# Values estimated by a neural network

glassy Ga–Sb–Se–S (47 at.% Ga, 11 at.% Sb, 19 at.% Se and 23 at.% S) by ML-r2SCAN+D3 (remark: a learned potential made the glass) => predicted electronic band gap ignoring tail states 1.8 eV
glassy Ga–Ge–As–Se (12 at.% Ga, 6 at.% Ge, 8 at.% As and 74 at.% Se) by ML-DFT-HSE06 (remark: a learned potential made the glass) => predicted electronic band gap ignoring tail states 2.0 eV
glassy Ga-Al-La-O-N (cation ratio Ga:Al:La = 77:17:6, N/(N+O) = 0.36) by ML-DFT-r2SCAN (remark: a learned potential made the glass) => predicted energy gap including band tails 2.5 eV
glassy Ge–Si–Te–Se (10 at.% Ge, 12 at.% Si, 63 at.% Te and 15 at.% Se) by ML-DFT-HSE06 (remark: a learned potential made the glass) => predicted electronic band gap ignoring tail states 1.5 eV